Estimates, from a fitted model

Summary
Ba<sub>5</sub>As<sub>3</sub>O<sub>12</sub>F
ML-estimated elastic stiffness constant C33: 145 GPa